Machine-learning estimates, not calculations

Within ML-predicted r2SCAN+rVV10, cubic Na$_{2}$S(110)/cubic Ag$_{2}$O(110) is found to have a work of separation of 1.12 J/m².
Within ML-predicted r2SCAN+rVV10, γ′-Cu$_{3}$Al(100)/L21 Co$_{2}$FeAl(110) is found to have a work of separation of 3.55 J/m².
Within ML-predicted r2SCAN+rVV10, cubic FeSi(110)/perovskite GdGaO$_{3}$(100) is found to have a work of separation of 1.43 J/m².
Within ML-predicted r2SCAN+rVV10, F-43m GaSb(110) on Pnma YF3(010) is found to have a work of separation of 0.32 J/m².
orthorhombic PtGe(011)/defect chalcopyrite ZnAl$_{2}$Se$_{4}$(100) was studied in ML-predicted r2SCAN+rVV10 (remark: this method failed a lab check: work of separation), where its work of separation equals 0.46 J/m².
A15 Cr$_{3}$Si(111)/trigonal SrMg$_{2}$Sb$_{2}$(0001) was studied in ML-predicted r2SCAN+rVV10 (remark: this method failed a lab check: work of separation), where its work of separation equals 2.02 J/m².
CsCl-type TmTl(111)/orthorhombic Ag$_{3}$Sn(100) was studied in ML-predicted r2SCAN+rVV10, where its work of separation equals 1.81 J/m².
Within ML-predicted r2SCAN+rVV10, Fm-3m CoSi2(110) on R-3m RbSmSe2(10-14) (remark: this method failed a lab check: work of separation) is found to have a work of separation of 0.87 J/m².
Within ML-predicted r2SCAN+rVV10, trigonal SrMg$_{2}$N$_{2}$(0001)/trigonal MgCl$_{2}$(0001) is found to have a work of separation of 0.35 J/m².
Fm-3m K2O(111) on Pnma YCuS2(001) was studied in ML-predicted r2SCAN+rVV10, where its work of separation equals 0.79 J/m².
Within ML-predicted r2SCAN+rVV10, cubic TiN(100)/hexagonal Nb$_{3}$Se$_{4}$(10$\bar{1}$0) is found to have a work of separation of 1.34 J/m².
Within ML-predicted r2SCAN+rVV10, Be(0001)/Bi$_{2}$O$_{3}$(010) (bismite structure) (remark: this method failed a lab check: a work of adhesion's change between two substrates) is found to have a work of separation of 1.19 J/m².